Estimates for ideal, clean interfaces

TiSi2-type RuAl2(001) covered by cubic Fe(110); ML-r2SCAN+rVV10 (remark: this method failed a lab check: work of separation); W_sep: 4.16 J m-2
Fm-3m Ir(100) on P-3m1 Pr2O2S(01-11); ML-r2SCAN+rVV10 (remark: this method failed a lab check: work of separation); W_sep: 1.95 J m-2
rhombohedral RbNdS2(10-14) covered by zircon-type NbBO4(110); ML-r2SCAN+rVV10; W_sep: 0.54 J m-2
cubic RbCaF3(110) covered by fcc Au(100); ML-r2SCAN+rVV10 (remark: this method failed a lab check: work of separation); W_sep: 0.54 J m-2